{"formula": "BaAu2Zn2In(10-11)", "sg": "P-3m1, no. 164", "xc": "ML-RPBE", "RPBE adsorption energy of H [eV]": 0.1}
{"formula": "TbRh3Pt2(20-21)", "sg": "P6/mmm, no. 191", "xc": "an ML model of the study of adsorption in HSE06 (starting from r²SCAN's structures)", "energy of hydrogen adsorption with the Heyd–Scuseria–Ernzerhof (HSE06) functional [eV]": -1.0}